Predictions of a model fitted to DFT for possibly hypothetical materials (not calculations).

Task: estimate the ML-r²SCAN result for ZrMnFe6 [P4/mmm].
Answer: product of resistivity and mean free path 14.5 ×10⁻¹⁶ Ω m²

Task: estimate the ML-r²SCAN shifted to the HSE06 gap result for Cd₄SiGe₆S₁₃ [#9].
Answer: absorption threshold for vertical transitions at α = 10 μm⁻¹ 2.79 eV

Q: What does ML-r²SCAN give for the yttrium niobium germanide YNbGe₃ [#194]?
A: The αs (opaque sample) is 47.2 %.

Q: What does ML-r²SCAN+rVV10 give for a (101̄)-oriented surface of Np₃Sb₃AsAt₃O₉ [#7] (from the bulk band edges)?
A: The EA is 3.56 eV.

Task: estimate the ML-r²SCAN result for olivine-type NaTbGeO₄ (remark: 4f levels left out).
Answer: predicted volume deformation potential of the minimum direct band gap -3.32 eV

Task: estimate the ML-HSE06 result for a (101̄1)-oriented surface of vanadium bismuth oxide VBiO₃ [#167] (from the bulk band edges).
Answer: EA 2.71 eV

Q: What does ML-r²SCAN give for Hf3C2As2 [R-3m]?
A: The ratio of bulk to shear moduli (K/G) is 1.64.

Task: estimate the ML-r²SCAN result for Na2HfO3 [P21/c].
Answer: real part of the refractive index 1.81

Task: estimate the ML-r²SCAN+U result for the calcium iron oxide Ca₄FeO₆ [#167] (temp. 300 K).
Answer: lattice thermal conductivity 4.1 W m-1 K-1

Task: estimate the ML-r²SCAN + SOC result for Ge13H13IO6 [P-1].
Answer: spin-splitting strength α in the conduction band 0.0000 eV Å

Task: estimate the ML-r²SCAN result for La6AlGaPd12Pt4 [R3m].
Answer: interband part of Im ε(ω) at a photon energy of 1.25 eV 28.4

Q: What does ML-r²SCAN give for Cs₅AsPdSe [#99]?
A: The volume-specific absorption cross-section σ_abs/V of a small sphere in H₂O (700–1350 nm) is 4.39 μm²/μm³.